Estimated by a model fitted to DFT

A nearest-neighbor pair of Ta at an Al site and P at an O site in θ-Al2O3 (C2/m) was studied in ML-estimated HSE06 (remark: shallow levels aren't counted), where its (+2/+1) level measured from the valence band maximum equals 1.56 eV.
A single Hf atom replacing Ga directly beside Cd at a site normally held by Ga in wurtzite GaN (P63mc) was studied in ML-predicted HSE06 (remark: shallow levels aren't counted), where its (+1/0) level measured from the valence band maximum equals 0.07 eV.
A nearest-neighbor pair of an extra, interstitial Ni atom and Mo at an In site in zinc-blende InP was studied in ML-HSE06 (remark: shallow levels aren't counted), where its energy of the +2/+1 transition above the valence band top equals 0.42 eV.
Ga on the C sublattice and Cl at a site normally held by C on neighbouring sites in 4H-SiC was studied in surrogate HSE06 (remark: shallow levels aren't counted), where its +1/0 thermodynamic level (from VBM) equals 2.47 eV.
Substitutional Mo on the Ga sublattice next to a Ti atom occupying a Ga site in β-Ga2O3 (C2/m) was studied in ML-predicted HSE06 (remark: shallow levels aren't counted), where its E(+2/+1) − E_VBM equals 2.76 eV.
Within ML-estimated HSE06, Ti on W's site next to a vacancy of Se in 2H-WSe2 (P63/mmc) (remark: shallow levels aren't counted) is found to have a ε(-1/-2) above the valence band maximum of 0.79 eV.
Within ML-predicted HSE06, a complex of In at a site normally held by O and one F atom in an interstitial position at nearest-neighbour separation in bixbyite In2O3 (Ia-3) (remark: shallow levels aren't counted) is found to have a +2/0 ionization level above the VBM of 2.21 eV.
Within surrogate HSE06, a complex of P at an O site and W substituting for Hf in monoclinic HfO2 (P21/c) (remark: shallow levels aren't counted) is found to have a ε(0/-1) referenced to the valence band edge of 3.88 eV.
Within ML-predicted HSE06, a nearest-neighbor pair of tin substituting for aluminum and iron in place of one aluminum atom in wurtzite AlN (remark: shallow levels aren't counted) is found to have a thermodynamic charge transition level (0/-2) from the valence band of 4.9 eV.
Within ML-predicted HSE06, the As_C-Cr_i pair in diamond (C) (remark: shallow levels aren't counted) is found to have a transition level above valence band (0/-1) of 4.65 eV.
A single Cu interstitial adjacent to an interstitial K atom in alpha-quartz GeO2 (P3121) was studied in ML-estimated HSE06 (remark: shallow levels aren't counted), where its energy of the +3/+2 transition above the valence band top equals 0.74 eV.
The first-neighbour pair formed by Ti occupying one Ga site and an interstitial Cr atom in crystalline InGaZnO4, with Ga and Zn ordered in rows was studied in estimated HSE06 (remark: shallow levels aren't counted), where its +4/+3 ionization level above the VBM equals 0.83 eV.
Within ML-HSE06, the nearest-neighbour configuration of one C atom in an interstitial position and B on the Si sublattice in α-quartz SiO2 (remark: shallow levels aren't counted) is found to have a thermodynamic -1/-3 level above the valence band of 6.75 eV.
Within ML-HSE06, As occupying one N site as a nearest neighbour of Ti at a site normally held by B in h-BN (remark: shallow levels aren't counted) is found to have a transition level above valence band (+2/+1) of 0.29 eV.
An extra, interstitial Fe atom paired with interstitial O in monoclinic ZrO2 was studied in ML-predicted HSE06 (remark: shallow levels aren't counted), where its -1/-2 level relative to the VBM equals 4.16 eV.
Within ML-HSE06, a nearest-neighbor pair of an extra, interstitial Co atom and a V_As vacancy in zinc-blende GaAs (remark: shallow levels aren't counted) is found to have an energy of the 0/-1 transition above the valence band top of 1.25 eV.